Estimates for ideal, clean interfaces

Within ML-predicted r2SCAN+rVV10, a WP2(010)/Ti2AlN(0001) stack is found to have an ideal work of separation of 3.53 J/m².
a HoTl(111)/Na2HgO2(110) stack was studied in ML-predicted r2SCAN+rVV10 (remark: this method failed a lab check: work of separation), where its ideal work of separation equals 1.72 J/m².
Within ML-predicted r2SCAN+rVV10, Pm-3m TlCl(110) on R-3c Cr2O3(01-12) is found to have an ideal work of separation of 0.58 J/m².
a ZnCN2(110)/CuGaS2(101) stack was studied in ML-predicted r2SCAN+rVV10, where its ideal work of separation equals 1.31 J/m².
Within ML-predicted r2SCAN+rVV10, a trigonal SiO2(10-10)/TlAgTe(100) stack is found to have an ideal work of separation of 1.16 J/m².
an AuSn(0001)/RbDyO2(10-14) stack was studied in ML-predicted r2SCAN+rVV10 (remark: this method failed a lab check: work of separation), where its ideal work of separation equals 0.86 J/m².
a NbRuSb(100)/SnF3(100) stack was studied in ML-predicted r2SCAN+rVV10, where its ideal work of separation equals 1.15 J/m².
Within ML-predicted r2SCAN+rVV10, a Zr2InN(0001)/Cr2AlC(10-10) stack is found to have an ideal work of separation of 3 J/m².
a ScSb(100)/ZrRu(100) stack was studied in ML-predicted r2SCAN+rVV10, where its ideal work of separation equals 2.89 J/m².
a TiAl(001)/HfSi(110) stack was studied in ML-predicted r2SCAN+rVV10, where its ideal work of separation equals 3.53 J/m².
Within ML-predicted r2SCAN+rVV10, a hexagonal Co(0001)/AgScO2(01-12) stack (remark: this method failed a lab check: work of separation) is found to have an ideal work of separation of 1.55 J/m².
a Cu3Al(001)/IrSi(101) stack was studied in ML-predicted r2SCAN+rVV10, where its ideal work of separation equals 3.04 J/m².
Within ML-predicted r2SCAN+rVV10, a Bi2Ru2O7(110)/YZn(110) stack is found to have an ideal work of separation of 4.36 J/m².
Within ML-predicted r2SCAN+rVV10, a TaB2(10-12)/RbLaS2(10-14) stack (remark: this method failed a lab check: work of separation) is found to have an ideal work of separation of 1.48 J/m².
an YPt3(110)/RbAu(110) stack was studied in ML-predicted r2SCAN+rVV10 (remark: this method failed a lab check: work of separation), where its ideal work of separation equals 2 J/m².
Within ML-predicted r2SCAN+rVV10, R-3c Ga2O3(01-12) on Cmc21 Zn2PN3(100) is found to have an ideal work of separation of 2.6 J/m².
Hf(0001) on W-ended W2B(001) (CuAl2 structure) was studied in ML-predicted r2SCAN+rVV10 (remark: this method has passed no lab check, and failed one on pairs that react), where its ideal work of separation equals 5.18 J/m².
Within ML-predicted r2SCAN+rVV10, P42/mnm IrO2(110) on P212121 KAs(001) (remark: this method failed a lab check: work of separation) is found to have an ideal work of separation of 1.25 J/m².
Li2O(111) with a Ca(001) overlayer was studied in ML-predicted r2SCAN+rVV10 (remark: this method failed a lab check: a work of adhesion's change between two substrates), where its ideal work of separation equals 0.42 J/m².
a TbNiSb(110)/KSmS2(10-14) stack was studied in ML-predicted r2SCAN+rVV10, where its ideal work of separation equals 0.89 J/m².
Within ML-predicted r2SCAN+rVV10, a WSi2(101)/PtCoO2(01-12) stack is found to have an ideal work of separation of 2.6 J/m².
Pnma Ni2Si(100) on R-3m Tl2O(0001) was studied in ML-predicted r2SCAN+rVV10 (remark: this method failed a lab check: work of separation), where its ideal work of separation equals 1.28 J/m².
Pm-3m RuAl(100) on P-4m2 InGaAs2(100) [zincblende (110)] was studied in ML-predicted r2SCAN+rVV10 (remark: this method failed a lab check: work of separation), where its ideal work of separation equals 3.82 J/m².
Within ML-predicted r2SCAN+rVV10, a Sr3SnO(100)/Sb2Te(0001) stack is found to have an ideal work of separation of 1.21 J/m².